{"compound": "(110)-oriented tetragonal ScPdPt surface", "space_group": "P4mm", "method": "ML-r2SCAN", "fluorine adsorption energy calculated with the r²SCAN functional [eV]": -1.91}
{"compound": "(311)-oriented zinc-blende MgTe surface", "method": "ML-RPBE", "RPBE adsorption energy of CO [eV]": -0.24}
{"compound": "La4Ru2Cu", "space_group": "Cm", "system": "(11-1) surface", "method": "ML-r2SCAN", "oxygen adsorption energy calculated with the r²SCAN functional [eV]": -2.70}
{"compound": "CaAl7Cu9Ge7Te30", "space_group": "I-4", "system": "(210) surface", "method": "an ML model of the study of adsorption in HSE06+D4 (starting from r2SCAN's structures)", "adsorption energy ΔE_S calculated with HSE06+D4 [eV]": -0.33}
{"compound": "(103)-oriented tetragonal LaCu2Sb2 surface", "space_group": "I4/mmm", "method": "ML-RPBE", "RPBE adsorption energy of OH [eV]": -0.78}
{"compound": "InNb3N2", "space_group": "P63/mmc", "system": "(0001) surface", "method": "an ML model of the study of adsorption in HSE06+D4 (starting from r2SCAN's structures)", "adsorption energy ΔE_H calculated with HSE06+D4 [eV]": -1.30}
{"compound": "PdAu5", "space_group": "Cmcm", "system": "(100) surface", "method": "ML-RPBE", "RPBE adsorption energy of OOH [eV]": 4.54}
{"compound": "(313)-oriented orthorhombic Ba3Na3Mg2CdBi3 surface", "space_group": "Fmm2", "method": "an ML model of the study of adsorption in HSE06 (starting from r2SCAN's structures)", "ΔE_ads(CO) at the HSE06 level [eV]": -0.63}